Estimates, from a fitted model

For each compound: ML-estimated band gap [eV]; ML-estimated enthalpy of formation [eV/atom]; ML-estimated thermal conductivity λ [W/(m K)]
KNa₃Te₂O₆: 3.99, -1.66, 1.3
In0.2Ga1.8O3: 4.64, -2.21, 8
Rb₂PbBr₃Cl₃: 2.35, -1.41, 0.49
Li₃DySb₁.₆As₀.₄: 0.57, -0.92, 1.9
Hg₀.₀₆Ba₀.₉₄Se (mercury barium selenide): 3.14, -2.21, 2.1
Zr0.8Mg0.2O2 [P42/nmc]: 5.27, -3.65, 3.3
Zn₀.₅₅S₀.₅Ga₀.₅P₀.₄₅: 2.58, -0.77, 11
InSb2Te4Br: 0.79, -0.29, 0.52
GaCoO₃ (gallium cobalt oxide): 2.10, -1.77, 9
CsSn₀.₂₄Ge₀.₇₆Br₃ [R3m, #160]: 2.33, -1.31, 0.38
Te₀.₀₁PbS₀.₉₉: 0.39, -0.50, 2.0
Bi₉Se₀.₇S₅.₃O₇.₅: 1.36, -0.90, 0.8
AlNd4S9Sb [Aea2]: 2.29, -1.84, 0.72
Zn0.24Co2.76O4: 1.69, -1.37, 10
P₂Se₂.₅S₀.₅: 2.40, -0.14, 1.7
Ba₂GdInS₅ (barium gadolinium indium sulfide) [Cmc2₁, #36]: 2.89, -1.98, 1.0